Within ML-r²SCAN, a neutral vacancy on the Sr sublattice (V(Sr)) in Rh2Zn5Sr4N4 (space group #87) (Sr-rich conditions) is found to have an energy of formation of 3.69 eV.
A neutral S vacancy in HfS2 (space group P-3m1) (S-rich) was studied in ML-r2SCAN+rVV10, where its energy of formation equals 4.15 eV.
A neutral vacancy on the Cr sublattice (V(Cr)) in Cr4Mg2B28C (space group #140) (Cr-rich conditions) was studied in ML-r²SCAN, where its energy of formation equals 3.42 eV.
Within ML-r²SCAN, a neutral vacancy on the Se sublattice (V(Se)) in AlSr3LiSb2Se2 (space group #14) (Se-rich conditions) is found to have an energy of formation of 5.15 eV.
Within ML-r²SCAN, a neutral Mo vacancy in Mo2P3 (space group P-6m2) (Mo-rich) is found to have an energy of formation of 4.04 eV.
Within ML-r²SCAN, a neutral vacancy on the Y sublattice (V(Y)) in Y2CaS4 (space group #62) (Y-rich conditions) is found to have an energy of formation of 9.55 eV.
A neutral vacancy on the O sublattice (V(O)) in CaFe2O4-type La2BaO4 (O-rich conditions) was studied in ML-r²SCAN, where its energy of formation equals 6.57 eV.
A neutral vacancy on the In sublattice (V(In)) in TlInZnO4 (space group #160) (In-rich conditions) was studied in ML-r²SCAN, where its energy of formation equals 8.76 eV.
Within ML-r²SCAN, a neutral Co vacancy in Hf3SiCo2 (space group P63/mmc) (Co-rich) is found to have an energy of formation of 1.21 eV.
A neutral N vacancy in MgHf2N2 (space group R-3m) (N-rich) was studied in ML-r²SCAN, where its energy of formation equals 4.01 eV.
A neutral vacancy on the Nd sublattice (V(Nd)) in NdOsGeTi2 (space group #107) (Nd-rich conditions) was studied in ML-r²SCAN, where its energy of formation equals 4.01 eV.
Within ML-r²SCAN, a neutral Te vacancy in Ge2TeSe (space group Pm) (Te-rich) is found to have an energy of formation of 1.75 eV.
A neutral vacancy on the N sublattice (V(N)) in Nb9Ta2Zr12N22 (space group #1) (N-rich conditions) was studied in ML-r²SCAN, where its energy of formation equals 1.04 eV.
A neutral vacancy on the Se sublattice (V(Se)) in Cu3CdSe4 (space group #215) (Se-rich conditions) was studied in ML-r2SCAN+rVV10, where its energy of formation equals 1.37 eV.
A neutral vacancy on the I sublattice (V(I)) in Ca3SiI2 (space group #2) (I-rich conditions) was studied in ML-r2SCAN+rVV10, where its energy of formation equals 3.42 eV.
A neutral vacancy on the Nb sublattice (V(Nb)) in RhCo4Nb (space group #216) (Nb-rich conditions) was studied in ML-r²SCAN, where its energy of formation equals 2.82 eV.